ML estimates for materials that may not exist.

[ML-r2SCAN meta-GGA] a-SiO2/(Yb,Ge)O_x/a-HfO2 (Yb:Ge = 75:25 in the interlayer) (remark: a learned potential made the glass; this method failed a lab check; the HfO2 is largely crystalline): threshold shift = -0.212 V